Estimates, from a fitted model

For each compound: ML-estimated Vickers hardness [GPa]; ML-estimated thermal conductivity λ [W/(m K)]; ML-estimated atomic volume [Å^3]
Bi1.2Sb0.8Pt = 5.4, 2.97, 24.1
Nb0.7W0.3C = 18.9, 35.4, 10.84
Mo2GeB = 9.5, 29.6, 12.81
S1.1Nb1.9 = 6.2, 6.0, 16.94
Mo5SiC2 = 11.9, 17.8, 12.48
ZrErLu = 1.14, 12.4, 27.6
IF3 = 1.65, 1.14, 17.30
NiTaC2 = 15.3, 17.9, 9.94
Au4KS3Cl25 = 0.56, 0.77, 27.6
AlRh2C = 7.8, 25.9, 11.89
Tb0.9La0.1RhIn5 [P4/mmm] = 2.17, 46.1, 22.7
Rh2Sb2As = 7.2, 6.7, 19.14
AlB2O4 = 17.4, 10.9, 8.67
V2Ti = 4.03, 16.1, 15.28
Nb2W3O14 = 5.2, 3.66, 16.25
InMoP3 = 6.1, 6.1, 18.14